Learned estimates of DFT results for known or invented materials (not first-principles results).

* Co (cobalt) (P6_3/mmc), (10-10) surface: ML-r2SCAN+rVV10 workfunction 4.83 eV
* Ta4HfSn3(213) surface (I4/mcm): ML-DFT (r2SCAN) workfunction 4.15 eV
* ErHf2Sn(001) surface (Cmcm): ML-DFT (r2SCAN) workfunction 3.89 eV
* Zr4CuGe4 (C2/m), (112) surface: ML-DFT (r2SCAN) workfunction 4.27 eV